## monoclinic B₂O₇Si₂ [C2/c, No. 15]
ML-r²SCAN, quasi-harmonic to first order results
average linear CTE at room temperature (r2SCAN): 2 ×10⁻⁶ K⁻¹

## crystalline HfCdN₂–HfSiO₄ interface
ML-r2SCAN results
remark: a learned potential made the glass
unrelaxed work of separation: 1.4 J/m²

## hexagonal N₂W (0001) [P6₃/mmc, No. 194], from the bulk band edges
ML-HSE06 results
IP: 7.8 eV

## hexagonal HfSb [P6₃/mmc, No. 194]
ML-r2SCAN results
orientation-averaged linear expansion coefficient α(300 K): 8 ×10⁻⁶ K⁻¹

## rhombohedral Bi₂SiTe₅ [R-3m, No. 166]
ML-r²SCAN+rVV10 results
plasma energy ħω_p: 1.6 eV

## monoclinic Au₆Ge₇Ni₁₆ [P2₁/c, No. 14]
ML-r²SCAN, quasi-harmonic to first order results
average linear CTE at room temperature (r2SCAN): 14 ×10⁻⁶ K⁻¹

## amorphous boron magnesium oxide (B₀.₈₂Mg₀.₁₈O₁.₄₁)
ML-r²SCAN+rVV10 results
remark: a learned potential made the glass
tensile modulus: 49 GPa

## Y2CuRuO6 [P21/c], at 300 K
ML-r²SCAN+U results
isotopically pure lattice thermal conductivity: 5 W/(m K)

## Ba2Mg3Si2N6 [C2/c], (102) surface
ML-r2SCAN results
IP: 2.4 eV

## monoclinic O₄SeTe [Cc, No. 9], substitutional Nb on the Te site (NbTe)
ML-DD-RSH-CAM results
remark: further charges may be stable
charge-state transition level (+/0) referenced to the VBM: 3.2 eV

## a-BLaZrSiON (30.4 at.% B, 7.9 at.% La, 4 at.% Zr, 1.8 at.% Si, 29.6 at.% O and 26.3 at.% N)
ML-r2SCAN results
remark: a learned potential made the glass
static dielectric constant: 11

## a-SiO₂/a-HfO₂ (oxide layer: 50% Na + 50% Ga)
ML-r2SCAN results
remark: a learned potential made the glass; this method failed a lab check; the HfO2 is largely crystalline
ΔVT: -0.86 V